Machine-learning estimates, not calculations

crystal; functional; remark; work of separation [J/m²]
Pm-3m HfRu(100) grown on Pmmn Cu3Sn(100); ML-r²SCAN+rVV10; -; 3.38
Cmcm Y3Ge4(001) grown on Fm-3m PrH2(110); ML-r²SCAN+rVV10; -; 1.66
CuPd(110)/GaN(10−10) interface; ML-r²SCAN+rVV10; this method failed its lab check; 2.18
Rh(111) on Si-ended Mo3Si(110) (A15 structure); ML-r²SCAN+rVV10; this method has passed no lab check, and failed one on pairs that react; 4.66
Pm-3n Nb3Pt(110) grown on Fd-3m LaNi2(110); ML-r²SCAN+rVV10; -; 4.06
Pnnm Pd2B(110) grown on Pm-3m KMgH3(110); ML-r²SCAN+rVV10; this method failed a lab check: work of separation; 1.44
Pm-3m LaCd(100) grown on P-3m1 Co2AlSi2(11-20); ML-r²SCAN+rVV10; -; 2.8
P4/mmm MnAl(001) on Fd-3m Co3O4(100); ML-r²SCAN+rVV10; this method failed a lab check: work of separation; 3.53
C2/m ZnV2O6(201) grown on P-3m1 AgScSe2(10-10); ML-r²SCAN+rVV10; -; 0.82
R-3m RbTbSe2(0001) on I4/mmm Ba2ZrS4(001); ML-r²SCAN+rVV10; -; 0.28
Pm-3n W(111) on Pnma CaH2(001); ML-r²SCAN+rVV10; this method failed a lab check: work of separation; 2.5
Fm-3m SrO(100) on P3121 GeO2(10-11); ML-r²SCAN+rVV10; -; 1.53
Pm-3m FeNi3(110) grown on P6_3/mmc Co(10-11); ML-r²SCAN+rVV10; -; 4.54
Pm-3n V3Sb(100) on Pm-3m PbTiO3(100); ML-r²SCAN+rVV10; this method failed a lab check: work of separation; 2.54
P-62m CaAgP(0001) grown on Immm Rb2PtS2(011); ML-r²SCAN+rVV10; -; 0.79
I4/mmm TiAl3(112) grown on Pm-3m Ba3SnO(110); ML-r²SCAN+rVV10; -; 0.91
Fm-3m ScS(100) grown on F-43m BN(111)B; ML-r²SCAN+rVV10; this method failed a lab check: work of separation; 1.63
C2/m NbSb2(10-1) grown on Fm-3m Pt(111); ML-r²SCAN+rVV10; -; 2.54
P6_3/mmc Ta4AlC3(0001) grown on P-6m2 InSe(0001); ML-r²SCAN+rVV10; this method failed a lab check: work of separation; 1.53
Fm-3m LiH(100) grown on F-43m ScNiSb(110); ML-r²SCAN+rVV10; -; 0.72
Im-3m Na(111) grown on P-3m1 ZrSe2(0001); ML-r²SCAN+rVV10; this method failed a lab check: work of separation; 1.15
P4/nmm AcOCl(001) grown on P4_2/mnm TiO2(100); ML-r²SCAN+rVV10; -; 0.54
Pm-3m Sr3SnO(110) grown on P4_132 Ta3Al2C(110); ML-r²SCAN+rVV10; -; 1.74
Cmcm TaB(111) on C2/c Ta2O5(100); ML-r²SCAN+rVV10; this method failed a lab check: work of separation; 2.11